Estimates, from a fitted model

For each compound: ML-estimated electron effective mass [free electron masses]; ML-estimated mean atomic volume [Å³]; ML-estimated formation enthalpy per atom [eV/atom]; ML-estimated room-temperature thermal conductivity [W/(m K)]
Sr2MgCd3Ge3As8, 0.126, 24.9, -0.45, 1.04
TlSe0.96Lu0.04, 0.292, 28.3, -0.37, 0.402